A fitted model's guesses (not first-principles results):

We ran ML-RPBE on the (1 0 1) surface of calcium rhodium germanide (Ca₂Rh₃Ge₅) [Ibam] and found that its adsorption energy of HCOO calculated with the RPBE functional is -1.74 eV.
We ran ML-r2SCAN on the neutral point defect V_O in bismuth copper oxide (Bi₃Cu₃O₁₁) [Pn3̄] (O-rich limit) and found that its formation energy E_f is 0.03 eV.
When a (0 1 0)-oriented CuGeF₆ surface [P1̄] (from the bulk band edges) is calculated with ML-HSE06, the VBM depth below vacuum is 10.48 eV.
When BaF₂(111) covered by Au(111) is calculated with ML-r2SCAN+rVV10 with HSE06 band edges, the barrier height ΦBn is 4.52 eV.
When B₁₇H₁₈S₄ [Cc] is calculated with ML-r2SCAN+rVV10, the electron effective mass is 5.2 mₑ.
When HgZnSe2 [Pmn21] is calculated with ML-r2SCAN+rVV10, the bulk modulus K is 60 GPa.
When a (1 0 7)-oriented intermetallic Y₂Cu₃ surface [I4/mmm] is calculated with ML-r2SCAN, the work function Φ is 3.24 eV.
When a (0 1 0)-oriented As₂Se₂O₉ surface [Cc] (from the bulk band edges) is calculated with ML-r2SCAN, the VBM depth below vacuum is 8.62 eV.